Estimated by a model fitted to DFT

α-Al2O3 (R-3c), Li on Al's site next to interstitial O by ML-estimated HSE06 -> binding energy E$_{b}$ (positive means attraction) for $\mathrm{Li_{Al}}$ (q = -2) + $\mathrm{O_{i}}$ (q = 0) → ($\mathrm{Li_{Al}}$-$\mathrm{O_{i}}$) (q = -2) 0.63 eV
hexagonal GaN, interstitial Be atom paired with a Re-for-Ga substitution by ML-HSE06 (remark: shallow levels aren't counted) -> E(+4/+3) - E$_{VBM}$ 0.62 eV
hexagonal La2O3 (P-3m1), Ba on La's site next to Ga on La's site by surrogate HSE06 -> binding energy E$_{b}$ (positive means attraction) for $\mathrm{Ba_{La}}$ (q = 0) + $\mathrm{Ga_{La}}$ (q = 0) → ($\mathrm{Ba_{La}}$-$\mathrm{Ga_{La}}$) (q = 0) 0.61 eV
4H-SiC (P63mc), S on C's site next to interstitial Li by ML-estimated HSE06 -> binding energy E$_{b}$ (positive means attraction) for neutral pair from neutral constituents 1.13 eV
2H-MoS2 (P63/mmc), N on S's site next to interstitial K by surrogate HSE06 -> binding energy E$_{b}$ (positive means attraction) for Fermi energy at mid-gap 0.71 eV
zinc-blende GaAs (F$\bar{4}$3m, cubic), Mg-for-Ga substitution paired with a Ga-on-As antisite by surrogate HSE06 -> binding energy E$_{b}$ (positive means attraction) for neutral pair from neutral constituents 0.9 eV
HfSiO4 (I41/amd), F on O's site next to interstitial N by ML-predicted HSE06 (remark: shallow levels aren't counted) -> E(+1/0) - E$_{VBM}$ 2.3 eV
anatase TiO2 (I41/amd), B on Ti's site next to Zn on Ti's site by ML-HSE06 (remark: shallow levels aren't counted) -> E(-1/-3) - E$_{VBM}$ 1.45 eV
baddeleyite (ZrO$_{2}$), P-for-O substitution paired with a Ba-for-Zr substitution by surrogate HSE06 (remark: shallow levels aren't counted) -> E$_{CBM}$ - E(-1/-3) 1.9 eV
2H-WSe$_{2}$, interstitial Cl atom paired with a C-for-Se substitution by surrogate HSE06 -> binding energy E$_{b}$ (positive means attraction) for Fermi energy at mid-gap 1.53 eV
bulk 2H-WS$_{2}$, Pd interstitial migration, singly positive by ML-predicted r2SCAN -> migration barrier 0.76 eV
SnO (P4/nmm), N migration by the interstitial mechanism, tetragonal, charge +1 by ML-r2SCAN -> migration barrier 1.27 eV